# Neural-network predictions for materials that may not exist

Ca (Pm-3n, cubic), dilute Sb dopant
functional: ML-DFT (r2SCAN)
solution energy E_sol (elemental solute reference): -2.36 eV

C (P6_3/mmc, hexagonal), dilute substitutional boron impurity
functional: ML-r2SCAN+rVV10
solution energy E_sol (elemental solute reference): 1.04 eV

Ag, dilute Fe dopant
functional: ML-DFT (r2SCAN)
solution energy E_sol (elemental solute reference): 1.23 eV

body-centered tetragonal In, dilute Sc dopant
functional: ML-DFT (r2SCAN)
solution energy E_sol (elemental solute reference): -0.90 eV